Approximate values from a learned model for real and hypothetical materials (not calculations)

We ran ML-r2SCAN with HSE06 band edges on a F monovacancy (V_{F}) in C11H6Cl2FN (P-1, No. 2) (remark: further charges may be stable) and found that its charge-state transition level (0/-1) referenced to the VBM is 3.55 eV.
When Ag vacancy in Ga10Ag10Te9Se6O5 (P3) is calculated with ML-HSE06 (remark: further charges may be stable), the charge-state transition level (0/-1) referenced to the VBM is 0.08 eV.